Compound  Space group  Case  Functional  Remark  Result
Sb$_2$O$_3$  P-42$_1$c, #114  -  ML-r²SCANh  without LO-TO splitting  top optical phonon 757 cm⁻¹
iron-cobalt-yttrium-boron glass (58 at.% Fe, 28 at.% Co, 10 at.% Y and 4 at.% B)  -  -  ML-r2SCAN meta-GGA  a learned potential made the glass  formation energy 0.06 eV/atom
TaN(11-20) (P-62m) grown on trigonal SiO$_2$(10-11), fit 2  -  -  ML-r²SCAN+rVV10  this method failed a lab check  work of separation 2.14 J/m²
Ti  P6$_3$/mmc, #194  Al at infinite dilution  ML-r2SCAN meta-GGA  -  heat of solution from its element -1.01 eV
Hf2Zr2NiRu3  R3m  (0001) surface  ML-RPBE  -  adsorption energy of N by RPBE -1.51 eV
MgMnF4  I4/mcm  -  ML-r²SCAN+U  -  hole mass 13.2 m_e
NiAl(110)/corundum-structured Al$_2$O$_3$(0001) stack  -  -  ML-r²SCAN+rVV10 with HSE06 band edges  -  electron barrier 4.75 eV
BiAg$_2$SClO$_4$F$_2$  P2$_1$/c, #14  -  ML-r2SCAN meta-GGA  -  mean electron mass 1.21 electron masses
CdK$_2$SiTe$_2$Se$_2$  Fmm2, #42  -  ML-r²SCANh  without LO-TO splitting  top optical phonon 396 cm⁻¹
Ba$_4$Sb$_2$Te  I-42d, #122  neutral V$_{\mathrm{Ba}}$ center, Ba-rich  ML-r2SCAN meta-GGA  -  defect formation energy 3.90 eV
hexagonal Ti(10-11) contact on cubic KCl(100), fit 2  -  -  ML-r²SCAN+rVV10 with HSE06 band edges  this method failed a lab check  electron barrier 0.90 eV
amorphous aluminum-tellurium-sulfur (16 at.% Al, 19 at.% Te and 65 at.% S)  -  -  ML-r²SCAN+rVV10  a learned potential made the glass  Young's modulus 20.3 GPa
cubic Nb$_3$Pt(110) contact on tetragonal FeGa$_3$(101)  -  -  ML-r²SCAN+rVV10 with HSE06 band edges  this method failed a lab check  electron barrier 0.37 eV
Zr$_4$Ca$_4$Rb$_3$KF$_{28}$  P4/mmm, #123  -  ML-HSE06 hybrid DFT  -  estimated band gap 8.30 eV
GaF$_3$  Pm-3m, #221  (221) surface, from the bulk band edges  ML-r2SCAN meta-GGA  -  ionization potential 11.54 eV
TaPd3 on CdSe(000-1)  -  -  ML-r2SCAN meta-GGA  -  interface energy 0.76 J/m²
Pt$_3$Hf in contact with amorphous HfSiO$_4$  -  -  ML-r2SCAN meta-GGA  a learned potential made the glass; this method failed a lab check  effective work function 4.84 eV
RbNaThF6  P-3  -  ML-r2SCAN meta-GGA  -  hole mass 15.2 m_e
RaHf$_2$AlIn$_2$Si$_6$Ag  I4mm, #107  -  ML-r2SCAN meta-GGA  -  bulk modulus 83 GPa
hexagonal MoC(10-10) contact on tetragonal SnF$_4$(001)  -  -  ML-r²SCAN+rVV10 with HSE06 band edges  this method failed a lab check  electron barrier 0.21 eV
Mg2Ce2Ga  C2/c  -  ML-r²SCAN, from the Fermi surface  -  mean plasma frequency 1.72 eV
Al$_2$Ba$_2$Se$_5$  P2$_1$/c, #14  -  ML-HSEsol  -  static permittivity 11.1
ZnCu$_2$GeSe$_4$  I-42m, #121  -  ML-r²SCAN+rVV10  -  mean linear thermal expansion at 300 K 9.6 ppm/K
Cr$_2$La$_2$C$_3$  C2/m, #12  -  ML-r2SCAN meta-GGA  without LO-TO splitting  top optical phonon 727 cm⁻¹
Na2Zn(NH2)4  P-1  (110) surface, from the bulk band edges  ML-HSE06 hybrid DFT  -  ionization potential 4.94 eV
In$_{0.875}$Al$_{0.125}$As$_{0.625}$P$_{0.375}$/AlSb$_{0.8125}$As$_{0.1875}$ interface, pseudomorphic on InP(001)  -  -  ML-HSE06+SOC  this method failed a lab check  hole barrier from the first layer into the second -0.48 eV
Al$_4$GaAu$_3$La$_2$  P-4m2, #115  -  ML-r2SCAN meta-GGA  -  bulk modulus 99 GPa
orthorhombic NiSi(001) contact on monoclinic SrAl$_4$O$_7$(110), fit 2  -  -  ML-r²SCAN+rVV10 with HSE06 band edges  this method failed a lab check  electron barrier 1.49 eV
Pd$_8$Ni$_4$Y  I4/mmm, #139  -  ML-r2SCAN meta-GGA  -  plasma frequency 3.82 eV
Cs6In3GaAs6  C2/m  -  ML-r²SCAN+rVV10  -  energy of formation -0.61 eV per atom
ScMg$_3$N$_2$  P2/c, #13  -  ML-r2SCAN meta-GGA  without LO-TO splitting  top optical phonon 580 cm⁻¹
1L MoS$_2$ with an amorphous Al$_{0.6}$Lu$_{0.4}$O$_{1.5}$ overlayer  -  -  ML-r²SCAN with hybrid band edges  a learned potential made the glass; this method failed a lab check  electron barrier 2.78 eV